These calculated values have been blurred a little, so none is exact

Task: estimate the approximate hybrid DFT (HSE06) result for N on O's site next to Ta on Hf's site in HfO2 (Pca21).
Answer: association energy for N(O)⁰ + Ta(Hf)¹⁺ → (N(O)–Ta(Hf))¹⁺ (positive = bound) 0.35 eV

Task: estimate the approximate hybrid DFT (HSE06) result for Zr(Al)–C(N) in aluminum nitride.
Answer: (0/1+) defect level above the top of the valence band 1.5 eV